Estimated by a model fitted to DFT

1. chalcopyrite MgGeAs$_{2}$(001) deposited on trigonal SrMg$_{2}$Bi$_{2}$(0001): ML-estimated r2SCAN+rVV10 work of separation W$_{sep}$ 0.89 J m⁻²
2. F-43m NiMnSb(111) on Cc Cu2GeS3(010): ML-estimated r2SCAN+rVV10 (remark: this method failed a lab check: work of separation) work of separation W$_{sep}$ 1.96 J m⁻²
3. cubic TaN(100) deposited on cubic InAs(100): ML-estimated r2SCAN+rVV10 (remark: this method failed a lab check: work of separation) work of separation W$_{sep}$ 1.44 J m⁻²
4. B1 HoS(100) deposited on orthorhombic CuSbS$_{2}$(001): ML-estimated r2SCAN+rVV10 (remark: this method failed a lab check: work of separation) work of separation W$_{sep}$ 1.32 J m⁻²
5. body-centered cubic Nb(110) deposited on cubic Ta$_{3}$Al$_{2}$C(100): ML-estimated r2SCAN+rVV10 work of separation W$_{sep}$ 4.4 J m⁻²
6. hexagonal Pd$_{2}$Ge(11-21) deposited on cubic LiZn(111): ML-estimated r2SCAN+rVV10 work of separation W$_{sep}$ 1.98 J m⁻²
7. cubic Ba$_{2}$MgWO$_{6}$(100) deposited on orthorhombic CsPbBr$_{3}$(010): ML-estimated r2SCAN+rVV10 work of separation W$_{sep}$ 0.95 J m⁻²
8. cubic Sc$_{3}$InN(110) deposited on NaCl-type InTe(100): ML-estimated r2SCAN+rVV10 work of separation W$_{sep}$ 1.91 J m⁻²
9. R-3m PtTe(0001) on F-43m CuBr(111)A: ML-estimated r2SCAN+rVV10 (remark: this method failed a lab check: work of separation) work of separation W$_{sep}$ 0.64 J m⁻²
10. tetragonal TlInSe$_{2}$(110) deposited on orthorhombic LaGaO$_{3}$(001): ML-estimated r2SCAN+rVV10 work of separation W$_{sep}$ 0.65 J m⁻²
11. Zn(0001) coating on LiF(110): ML-estimated r2SCAN+rVV10 (remark: this method failed a lab check: a work of adhesion's change between two substrates) work of separation W$_{sep}$ 0.45 J m⁻²
12. cubic V$_{3}$Sb(100) deposited on trigonal NiTe$_{2}$(0001): ML-estimated r2SCAN+rVV10 work of separation W$_{sep}$ 2.22 J m⁻²
13. γ-Mg$_{2}$GeO$_{4}$(110) deposited on cubic BaSnO$_{3}$(110): ML-estimated r2SCAN+rVV10 work of separation W$_{sep}$ 3.29 J m⁻²
14. Pnnm CrB4(001) on P21/c Pd7Se2(100): ML-estimated r2SCAN+rVV10 work of separation W$_{sep}$ 3.48 J m⁻²
15. I4/m Nb4N5(100) on Pm-3n Cr3Si(100): ML-estimated r2SCAN+rVV10 work of separation W$_{sep}$ 3.2 J m⁻²
16. cubic K$_{2}$PdCl$_{6}$(111) deposited on hexagonal Sr$_{3}$GaN$_{3}$(0001): ML-estimated r2SCAN+rVV10 work of separation W$_{sep}$ 0.94 J m⁻²